All values below are estimates from a machine-learned model of what the named method would give, not calculations or measurements. Some random noise has been added.

Turning to Li(110) bonded to TaN-ended ε-Fe2N-type Ta2N(-12-11) with Cl at a coverage of 1/3 ML in between (remark: this method has passed no lab check, and failed one on pairs that react), the ML-r2SCAN+rVV10 relaxed separation work amounts to 1.9 J/m2.
Checked the ML-r2SCAN relaxed adhesion energy (work per area to split the interface, minimized over which surface keeps the impurity) for a film of Au(001) on CrB-type TaB(101) with 1.1e15 atoms/cm² of H at the interface (remark: not checked against measurements) and got 1.0 J/m2.
At the ML-r2SCAN level, the work of separation (relaxed separated slabs minus the joined interface, per unit area, with the impurity on its preferred side) for the Mg(0001)/W-ended CuAl2-type W2B(001) boundary decorated with 8.1e14 atoms/cm² of H (remark: not checked against measurements) is 2.2 J/m2.
Density functional theory with ML-r2SCAN puts the relaxed separation work for CoAl(110) on B-ended aluminium diboride-type ScB2(0001) with an amount of S equivalent to 3/4 ML between them (remark: not checked against measurements) at 2.3 J/m2.
ML-r2SCAN+rVV10 | Au(111) on ZrO2(001) (baddeleyite type) with 0.45 ML of Cl trapped beneath the film (remark: this method failed a lab check: a work of adhesion's change between two substrates) | relaxed work of separation (impurity left on the energetically preferred surface) | 0.5 J/m2
The predicted relaxed separation work (lower of the values for leaving the impurity on the film or on the substrate) for NiAl(110) deposited over a sheet density of 9.5e14 N atoms per cm² on tungsten carbide-type MoC(10-10) (remark: this method has passed no lab check, and failed one on pairs that react), using ML-r2SCAN+rVV10, is about 2.68 J/m2.
